Output of a DFT surrogate for possibly hypothetical materials (not simulated directly):

At the ML model of a dielectric-dependent hybrid+SOC level, β-Al0.75In0.25GaO3/β-AlGaO3 on β-Ga2O3(−201) (remark: this method failed a lab check) shows an electron barrier from the first layer into the second of 0.30 eV.
At the ML-r2SCAN+rVV10 level, a-HfO2-Ta2O5-Al2O3 (15.8 mol% Ta2O5 and 10.8 mol% Al2O3, balance HfO2) (remark: a learned potential made the glass) shows a Young's modulus of 136 GPa.
According to ML-r²SCAN, Y2Bi4O9 [P2_1/c, No. 14] has an electronic permittivity of 5.18.
According to ML-r2SCAN+rVV10, C19H12F5NO2S [P-1, No. 2] has a hole mass of 11.4 m_e.